This document contains no calculations or measurements, only machine-learned estimates of what each named method would give. Some random noise has been added.

Note that the estimated HSE06 E_bind (neutral pair from neutral constituents, energy cost of separating the pair) for an Al–P defect pair (Al_Ga–P_Ga) in GaSb-I is about 0.5 eV.
The estimated HSE06 prediction for the binding energy (> 0 is attractive) for neutral defects of the Ta_{i}–Ti_{Zr} pair in ordered Hf0.5Zr0.5O2 (Pc, long-range-ordered alloy) is 2.0 eV.
We consider the (Sc_i + Ta_i) complex in wurtzite gallium nitride, for which the estimated HSE06 pair binding energy (isolated defects minus complex) for neutral defects is 0.7 eV.
Next is Pd incorporated on the Hf sublattice next to Se incorporated on the O sublattice in HfZrO4 (Pc, ordered alloy phase), where estimated HSE06 puts the complex binding energy (isolated defects minus complex) for neutral defects at 2.36 eV.
Estimated HSE06 | a pair made of selenium substituting for oxygen and rhenium substituting for titanium in tetragonal STO (I4/mcm) | complex binding energy for neutral pair from neutral constituents (positive if bound) | 0.5 eV
